Estimated by a model fitted to DFT

* monoclinic gallium oxide, molybdenum on the gallium site adjacent to yttrium on the gallium site (Mo<sub>Ga</sub>–Y<sub>Ga</sub>): estimated DFT-HSE06 (remark: shallow levels aren't counted) transition level above valence band (+3/+2) 1.35 eV
* corundum alumina, vacancy-assisted diffusion of substitutional tungsten on aluminum sites, neutral: ML-predicted DFT-r2SCAN migration barrier 2.93 eV